compound  space group  theory  result
V5Al4Tc  P4/mmm  ML-DFT (r2SCAN)  least unscreened plasma energy over polarisations 1.84 eV
Al9FeGe2  P4/mmm, tetragonal  ML-DFT (r2SCAN)  daylight through a 10 nm film 8.9 %